Learned estimates of DFT results (not simulated directly).

With ML-r2SCAN meta-GGA, we obtain for Gd4ZrO4Te4 (#12) an electron density-of-states effective mass of 1.30 m_0.
Calculations on GePd6Sb (#123) with ML-r2SCAN meta-GGA yield a Fermi-level density of states g(EF) in the presence of SOC of 0.447 per eV per atom.